Estimates, from a fitted model

# ML-estimated electron work function [electron volts]; ML-estimated thermal conductivity κ [W/(m K)]; ML-estimated shear modulus μ [GPa]; ML-estimated volume per atom [Å³/atom]; ML-estimated θ_D [K]
Cd1 S2 Sn1 (Pnma) is 4.74 1.15 19 23.2 212
B2 Cr1 S4 is 5.07 5.7 33 16.40 388
I6 Rb3 Sm1 (R-3) is 3.83 0.53 5.0 49.1 102
CeB4.65Si1.55 is 3.86 15.7 120 11.25 649
Au2 Si1 is 4.86 26.5 31 16.72 189
AlZn2AgTe4 is 5.10 1.83 21 28.8 205
CuH6C3BrN4 is 5.41 1.77 8 11.19 261
La0.1Ba0.9B6 is 3.12 20.4 130 11.15 760